Estimates, from a fitted model

# ML-estimated enthalpy of formation [eV/atom]; ML-estimated Debye temperature θ_D [K]
lanthanum dysprosium oxide = -3.83, 402
Cs2Rb4Co3C2S10 = -0.91, 175
Mg2SiS4 = -1.37, 420
potassium sodium erbium chloride K2NaErCl6 = -2.42, 217
P42/nmc Co8Eu2Si3 = -0.44, 355
rubidium sodium yttrium chloride Rb2NaYCl6 = -2.45, 208
P3BiH6O6 = -1.31, 282
Fm-3m SrTiF6 = -3.82, 311
potassium technetium palladium iodide K10Tc2Pd3I30 = -0.82, 102
LaGa13 intermetallic (No. 226) = -0.21, 287
potassium tetratitanate = -3.10, 533
Rb4Tl3Cd2Br3Cl8 = -1.55, 142
ScAl2Cu intermetallic (No. 63) = -0.48, 485
Gd6Y5Br3O15 = -3.66, 346
tantalum carbide Ta3C2 = -0.72, 466
InF2 = -2.43, 222